Estimated by a model fitted to DFT

Q: What does surrogate DFT-HSE06 give for O_{C}–Feᵢ in 4H-CSi (space group P6₃mc) (remark: shallow levels aren't counted)?
A: The transition level above valence band (+2/+1) is 1.58 eV.